Read every value below as a machine-learned estimate of what the stated method would give, not as a calculation or measurement. Some random noise has been added.

The interfacial work of separation obtained with ML-predicted r2SCAN+rVV10 for the Mo(110)/BaO-terminated BaTiO3(001) boundary decorated with H at a coverage of 0.89 ML (remark: this method failed a lab check: a work of adhesion's change between two substrates) is 0.7 J m⁻².
Modelling a film of Tl(0001) on NbB(111) with a sheet density of 8.5e14 Cl atoms per cm² at the interface (remark: not checked against measurements) with ML-predicted r2SCAN meta-GGA, one finds that the relaxed interfacial work of separation is 0.3 J m⁻².
Note on a layer of Sr(111) on a substrate of Ta2C(01-11) with a sheet density of 5.0e14 C atoms per cm² sandwiched between them (remark: not checked against measurements): work of separation (relaxed, with the impurity staying on whichever surface gives the lower energy) with ML-predicted r2SCAN meta-GGA is 2.4 J m⁻².
For the relaxed film-substrate work of separation for Mo(110) bonded to tetragonal zirconia-type ZrO2(001) with an amount of Cl equivalent to 0.62 ML in between (remark: not checked against measurements), the ML-predicted r2SCAN meta-GGA value is 0.08 J m⁻².
The table lists the ML-predicted r2SCAN+rVV10 film-substrate work of separation (including relaxation, with the impurity remaining on the surface where it is more stable) for Al(111) bonded to MoSi2(101) with H impurities at 1.2e15 cm⁻² in between (remark: this method has passed no lab check, and failed one on pairs that react) as about 1.2 J m⁻².
We consider an overlayer of Ag(001) on tetragonal zirconia-type ZrO2(101) with 4.4 B atoms per square nanometre at the buried interface (remark: this method failed a lab check: a work of adhesion's change between two substrates), for which the ML-predicted r2SCAN+rVV10 interfacial work of separation (both surfaces relaxed, impurity retained by the one that binds it more strongly) is 1.0 J m⁻².
If you need the relaxed separation energy per unit area for a film of Mg(0001) on V-terminated V3Si(001) with Cl at 8.3 atoms per nm² at the interface (remark: not checked against measurements), ML-predicted r2SCAN meta-GGA gives 0.4 J m⁻².
The relaxed work of separation obtained with ML-predicted r2SCAN meta-GGA for Pd(111) on Si2N2O(110) with 6.9e14 Cr atoms per square centimetre between them (remark: not checked against measurements) is about 2.41 J m⁻².
With the ML-predicted r2SCAN meta-GGA functional, the relaxed separation work (lower of the values for leaving the impurity on the film or on the substrate) for the Hf(0001)/Hf-terminated HfB2(0001) interface with Al at a coverage of 0.86 ML (remark: not checked against measurements) works out to about 3.74 J m⁻².
The table lists the ML-predicted r2SCAN+rVV10 relaxed separation work for an interface holding O at 3.0 atoms per nm² between RuAl(110) and Sr-terminated SrZrO3(101) (remark: this method failed a lab check: a work of adhesion's change between two substrates) as 1.1 J m⁻².
ML-predicted r2SCAN+rVV10 predicts the film-substrate work of separation (including relaxation, with the impurity remaining on the surface where it is more stable) for TiB(101) coated with NiAl(110), with H impurities at 5.8e14 cm⁻² at the boundary (remark: this method has passed no lab check, and failed one on pairs that react) to be about 1.8 J m⁻².
With exchange and correlation described by ML-predicted r2SCAN+rVV10, the interfacial work of separation (both surfaces relaxed, impurity retained by the one that binds it more strongly) for Cr(110) on YOF(0001) with Cl impurities at 1.2e15 cm⁻² between them (remark: this method failed a lab check: a work of adhesion's change between two substrates) is 0.42 J m⁻².
The work of separation (relaxed, with the impurity staying on whichever surface gives the lower energy) that ML-predicted r2SCAN meta-GGA assigns to an interface holding H at 0.91 monolayer coverage between Nb(110) and HfN(110) (remark: not checked against measurements) is about 2.00 J m⁻².
With ML-predicted r2SCAN meta-GGA, the relaxed work of separation for Pt(111)/PbF2(111) with 5.0 atoms of S per square nanometre between film and substrate (remark: not checked against measurements) is 0.13 J m⁻².
The ML-predicted r2SCAN meta-GGA result for the work of separation (relaxed, with the impurity staying on whichever surface gives the lower energy) of Pd(001) on Y2SiO5(-111) with B at a dose of 5.3e14 cm^-2 between them (remark: not checked against measurements) is 0.9 J m⁻².
